Estimates for ideal, clean interfaces

Formula, Method, Separation work [J/m^2]
KErTe2(10-14) grown on CdZnTe2(100) [zincblende (110)], ML-predicted r2SCAN+rVV10, 0.4